{"compound": "Ba3Sr2Pb5N10", "space_group": "P-1", "method": "ML-DFT (r2SCAN)", "hole effective mass along the c axis [mₑ]": 1.94}
{"compound": "CrNbO4", "space_group": "Cmmm", "method": "ML-r2SCAN+U", "hole effective mass along the c axis [mₑ]": 2.14}